Properties predicted by machine learning for materials that may not exist (not calculations).

According to ML-r²SCAN+U and HSE06, NiN$_3$O$_9$ (Cc, #9) has a maximum shear piezoelectric coefficient d of 12.4 pC/N.
At the ML-r²SCAN+rVV10 and r²SCAN level, Ca2Al3BiTe10 (Imm2) shows a maximum shear piezoelectric coefficient d of 50 pC/N.
At the ML-r2SCAN level, Ta$_2$Ru$_2$SnTe (I-42d, #122) shows a maximum shear piezoelectric coefficient d of 14.8 pC/N.
According to ML-r²SCAN+rVV10 and r²SCAN, BaSrAs2 (P-62m) has a maximum shear piezoelectric coefficient d of 4.6 pC/N.
At the ML-r2SCAN level, ordered Hg$_{0.125}$Zn$_{0.875}$Se (F-43m, #216) shows a maximum shear piezoelectric coefficient d of 1.60 pC/N.
According to ML-r2SCAN, SiZn(AsO$_4$)(OH) (P2$_1$2$_1$2$_1$, #19) has a maximum shear piezoelectric coefficient d of 6.0 pC/N.
At the ML-r2SCAN level, Ba$_2$(BO$_3$)F (P321, #150) shows a maximum shear piezoelectric coefficient d of 7.7 pC/N.
At the ML-r2SCAN level, Sb$_7$RhCoO$_8$ (F-43m, #216) shows a maximum shear piezoelectric coefficient d of 13.7 pC/N.